Estimates, from a fitted model

# ML-estimated bulk modulus B [GPa]; ML-estimated volume per atom [Å^3]; ML-estimated room-temperature thermal conductivity [W/(m K)]
EuPd2.85S0.15B0.48 | 130 16.41 7.8
Ni0.97Cu0.03O (No. 225) | 190 9.06 23
RhOTe (No. 198) | 150 15.78 13
Al0.94Fe0.06AsO4 | 36 13.70 5.1
PrGeAu | 90 22.4 4.0
NiWO3 | 200 10.21 6.9
Ta2P (No. 227) | 230 15.62 14
AgGaSe0.03S1.97 | 65 21.4 1.1
SiMo6Te7.2Bi0.8 | 46 24.8 1.4
SrFe2Si9 | 120 15.19 6.0
Sb4.1Te2.9Mo3 | 100 23.1 3.2
CH4P2O | 9 12.06 2.5
Pd(RuSb3)4 | 110 22.3 2.8
IrCo2 | 250 12.24 66
Fe1.03Te0.5Se0.5 | 34 20.3 3.7
RbTiSe4 | 21 28.4 0.8
ZnGa2Ge4C4 | 90 15.48 9
CeS2O8 | 36 13.65 2.7
KAg2P | 31 25.9 1.0
Pt3C | 240 13.25 15
ZrCr4Zn2Se10 | 75 21.3 1.9
Ni2Mo3C0.3N0.7 (No. 213) | 340 12.07 7.5
Al0.2Fe0.8O2H | 150 8.63 5.8
HoCo3B | 170 12.27 16